| crystal | symmetry | theory | result |
|---|---|---|---|
| Sr2IBrCl2 | P4mm, no. 99 | ML-HSE | estimated least direct gap 5.45 eV |
| La5Sc12Zn15H6Rh2 | P4/mmm | ML-r²SCAN | least unscreened plasma energy over polarisations 1.53 eV |
| Ca2HfB10 | Pbam | ML-r²SCAN | cohesive energy with spin-orbit coupling 6.06 eV/atom |
| NaGdEuH6 | P3, no. 143 | ML-r²SCAN shifted to the HSE06 gap | birefringence at long wavelengths 0.061 |
| CdGeSbAs | R3m, no. 160 | ML-r²SCAN+rVV10 | cohesive energy with spin-orbit coupling 2.77 eV/atom |
| Cs8CoCu12O11 | Pnnm, no. 58 | ML-r²SCAN+U | volume 24.2 Å³/atom |
| BaCaU2O8 | R-3m, no. 166 | ML-r²SCAN | electron density of states mass 11.6 m_e |
| Ba2Ni3Zn | P6_3/mmc, no. 194 | ML-r²SCAN | reflectance (633 nm) 50.3 % |